These notes report only estimates from a machine-learned model of what the named methods would give, not calculations or measurements. Some random noise has been added.

Entry for the dopant-decorated vacancy B3V in diamond-cubic Ge (Fd-3m) with the Co_i defect attached (remark: all defects neutral): estimated HSE06 binding energy of the added interstitial = 3.2 eV.
Estimated r²SCAN predicts the bulk-to-interface transfer energy (dopant energy at the best interface site minus that in the semiconductor) for substitutional P on the Ge site at the germanium(110) face beneath a layer of copper (remark: an idealized interface) to be about -1.40 eV.
For a nearest-neighbor Na_{i}–Si_{Ge} pair in germanium (Ge), we find the estimated HSE06 association energy (neutral pair from neutral constituents, > 0 is attractive) to be 0.01 eV.
[estimated HSE06] The pairing energy (neutral pair from neutral constituents, > 0 is attractive) for a pair made of interstitial Au and Te replacing O in ferroelectric orthorhombic HfO2 is about 1.3 eV.
System: the Ru_Ge–Sc_Si pair in zincblende GeSi (an ordered alloy); functional: estimated HSE06; association energy (energy cost of separating the pair) for neutral pair from neutral constituents: about 1.5 eV.
For C on a host lattice site in the interfacial region of YPb2/SiGe(110) (remark: an idealized interface), the interfacial dopant segregation energy at the estimated r²SCAN level of theory is -0.9 eV.
Result for the P2MgV cluster in diamond-cubic germanium (Fd3̄m, no. 227), estimated HSE06 level, total binding energy (fully separated minus clustered, neutral charge states throughout): 4.8 eV.
With exchange and correlation described by estimated HSE06, the binding energy (positive if they attract) (between neutral defects) for a molybdenum substitutional neighboring a fluorine substitutional in diamond-cubic Ge (Fd-3m) is 1.7 eV.
Density functional theory with estimated HSE06 puts the stepwise interstitial binding energy for a complex of one vacancy and four Zn on adjoining lattice sites in diamond cubic Si (Fd-3m) with the B interstitial attached (remark: all defects neutral) at about 2.37 eV.
Method: estimated r²SCAN; property: interfacial work of separation; structure: aluminum(111) on Hf-terminated aluminium diboride-structured hafnium diboride (0001) with 6.7e14 B atoms per square centimetre trapped beneath the film (remark: not checked against measurements); value: 3.5 J/m^2.
